* Si₀.₅₈B₀.₄₂O₀.₅₁₉N₀.₈₄₇ glass: ML-r²SCAN+rVV10 (remark: a learned potential made the glass) elastic modulus 143 GPa
* Hf₈Se₉₂ glass: ML-r²SCAN+rVV10 (remark: a learned potential made the glass) elastic modulus 14.1 GPa
* amorphous As16Se79S5: ML-r²SCAN+rVV10 (remark: a learned potential made the glass) elastic modulus 12.4 GPa
* amorphous W26B50Ti16Mo8: ML-r2SCAN (remark: a learned potential made the glass; the modulus is about 15% above a fully relaxed glass's) elastic modulus 288 GPa